Predictions of a model fitted to DFT for known or invented materials (not calculations).

Formula; Symmetry; Case; Method; Remark; Result
PtTe2/single-layer phosphorene; -; -; ML-r2SCAN+rVV10 with HSE06 band edges; this method failed a lab check; Schottky barrier to the conduction band 0.5 eV
In2HfTeO8; Cmmm, orthorhombic; -; ML-r2SCAN and HSE06; -; static dielectric constant 14
V4Pd2C3; P-3m1, trigonal; (0001) face; ML-r²SCAN; -; adsorption energy of CO calculated with the r²SCAN functional -1.0 eV
Al3Sc(111) on LiAlO2(100) (γ-LiAlO2 structure); -; -; ML-r2SCAN+rVV10 with HSE06 band edges; -; Schottky barrier to the conduction band 2.1 eV
MgHgSe2; P-4m2, tetragonal; La incorporated on the Hg sublattice (La_Hg); ML-r2SCAN+rVV10 with HSE06 band edges; further charges may be stable; E(+1/0) - E_VBM 1.5 eV
Fe2Ru5; C2/c, monoclinic; -; ML-r²SCAN; -; heat of formation 0.1 eV atom⁻¹
Rb2Cr2O7; P-1, triclinic; -; ML-G0W0 with spin-orbit coupling; -; predicted electronic band gap 5.6 eV
Na4EuBi2; Fd-3m, cubic; -; ML-HSE06+D3; -; heat of formation -0.6 eV atom⁻¹